Estimated by a model fitted to DFT

rhombohedral PdCoO2(0001)/tetragonal MoSi2(101) | surrogate r2SCAN+rVV10 | work of separation: 5.19 J/m²
antifluorite Ir2P(100)/cubic YbHg(110) | surrogate r2SCAN+rVV10 | work of separation: 3.59 J/m²